Q: What does an ML model of a dielectric-dependent hybrid + SOC give for CaZrO3/PbZr0.5Ti0.5O3 on PbZr0.5Ti0.5O3(001) (remark: this method failed a lab check)?
A: The conduction band step from CaZrO3 to PbZr0.5Ti0.5O3 is -1.63 eV.

Task: estimate the ML model of a dielectric-dependent hybrid + SOC result for the KNbO3/SrZrO3 heterojunction on SrZr0.5Ti0.5O3(001) (remark: this method failed a lab check).
Answer: conduction band step from KNbO3 to SrZrO3 2.51 eV

Q: What does an ML model of a dielectric-dependent hybrid + SOC give for the β-(In0.25Ga0.75)2O3/β-(Al0.625Ga0.375)2O3 heterojunction on β-Al0.25Ga1.75O3(010) (remark: this method failed a lab check)?
A: The conduction band step from β-In0.5Ga1.5O3 to β-Al1.25Ga0.75O3 is 1.83 eV.

Q: What does an ML model of a dielectric-dependent hybrid + SOC give for KNbO3/Ba0.5Sr0.5TiO3 on BaTiO3(001) (remark: this method failed a lab check)?
A: The conduction band step from KNbO3 to Ba0.5Sr0.5TiO3 is 0.53 eV.